Neural-network predictions for materials that may not exist (not calculations).

Formula; Space group; Functional; Remark; Result
Ba3Sn2 (100) surface; #96; ML-r²SCAN; -; surface energy σ 0.52 J/m2
GdZn2Cu3Ni10; P-62m; ML-r2SCAN, quasi-harmonic to first order; -; r²SCAN orientation-averaged coefficient of linear thermal expansion at 300 K 12.2 ppm/°C
amorphous Ti40Ta33La17Ba10 oxide; -; ML-r2SCAN with HSE06's shift; "a learned potential made the glass; this method failed a lab check"; estimated Tauc gap 4.40 eV
TlAgW2O8; #13; ML-r²SCAN; -; average electron effective mass 1.95 m_e